Properties predicted by machine learning for possibly hypothetical materials (not calculations).

We ran ML-DFT (r2SCAN) on a neutral thulium vacancy defect in TmZnSn2 (space group P4/nmm) (Tm-rich) and found that its defect formation energy is 2.77 eV.
We ran ML-GW (G0W0@HSE06) on Ru2TiSn (space group Fm-3m) and found that its estimated band gap E_g is 0.31 eV.
We ran ML-r2SCAN+rVV10 on amorphous Bi59Hf26Nb15 oxide (remark: a learned potential made the glass) and found that its E is 66 GPa.
We ran ML-hybrid DFT (HSE06) on SrCdP2F14 (space group P-1) and found that its electronic dielectric constant is 1.98.